A machine-learned model estimated all of the following values to approximate the stated functional; they are not calculations or measurements. Some random noise has been added.

The estimated HSE06 number for the binding energy of a defect pair in SiGe (F-43m) with Al at an interstitial site next to substitutional Ni on the Ge site (remark: all defects neutral) is 2.8 eV.
The estimated HSE06 value of the sequential binding energy (energy with which the preformed neutral cluster holds one further neutral interstitial) for a single Ru interstitial held at the Se3V cluster in Si is about 1.4 eV.
This section concerns a vacancy with two Sn and two Ge on neighbouring lattice sites in silicon, whose total neutral-cluster binding energy in estimated HSE06 is 2.6 eV.
For reference, the estimated HSE06 binding energy (energy released when two neutral defects form a neutral pair) for Sn substituting for Si with Sn occupying one Si site as its nearest neighbour in SiGe, ordered as zinc blende (the real alloy is random) is 0.28 eV.
Within estimated HSE06, the total binding energy for a vacancy whose nearest neighbours include one Sb and two B in Si (Fd-3m) (remark: all defects neutral) comes to 3.2 eV.
The value we adopt for the estimated HSE06 pair binding strength (energy by which the neutral pair lies below its separate neutral constituents) of a defect pair in germanium with Y on the Ge sublattice next to interstitial S is about 2.13 eV.
If estimated HSE06 is used for the S interstitial held at a complex of one vacancy and four Ga on adjoining lattice sites in germanium, the resulting sequential binding energy (energy with which the preformed neutral cluster holds one further neutral interstitial) is about 6.1 eV.
The estimated HSE06 value of the pairwise binding energy for the nearest-neighbour configuration of Te substituting for Si and substitutional H on the Si site in Si (Fd-3m) (remark: all defects neutral) is 3.41 eV.
The binding energy (separated minus paired, all defects neutral) for a substitutional Cr atom adjacent to the Ba_Ge substitutional defect in Ge, according to estimated HSE06, is about 1.6 eV.
When substitutional Fe on the Si site paired with the Mn_i defect at nearest-neighbour distance in SiGe, ordered as zinc blende (the real alloy is random) (remark: all defects neutral) is treated with estimated HSE06, the defect-defect binding energy is 2.20 eV.
For an interstitial Co atom as a nearest neighbour of S substituting for Ge in SiGe, ordered as zinc blende (the real alloy is random), the estimated HSE06 binding energy (cost of moving the two defects far apart, all species neutral) is 1.60 eV.
According to estimated HSE06, the neutral-pair binding energy for one Ru atom in place of a host Ge atom and the Ca_Ge substitutional defect in adjacent positions in the SiGe lattice equals 0.6 eV.
When a single Cd atom replacing Ge as a nearest neighbour of one Pd atom in place of a host Ge atom in germanium is treated with estimated HSE06, the pair stabilization energy (energy saved by combining two neutral defects into a neutral complex) is 0.5 eV.
